Learned estimates of DFT results for possibly hypothetical materials:

When the a-Ga0.9Mg0.1O1.45/InGaAs2 interface is calculated with ML-r²SCAN with hybrid band edges (remark: a learned potential made the glass; this method failed a lab check), the electron barrier is 0.8 eV.